Values estimated by a neural network for known or invented materials

Calculations on B₆HoS₁₈ScSr₆ (R3̄, rhombohedral) with ML-r2SCAN shifted to the HSE06 gap (remark: 4f levels left out) yield an estimated blueshift of the absorption onset from the bandgap of 0.065 eV. With ML-r²SCAN, we obtain for ordered SrGa₀.₅Al₀.₅Zn (Ibam, orthorhombic) a bare conduction-electron plasma energy E_p of 3.89 eV.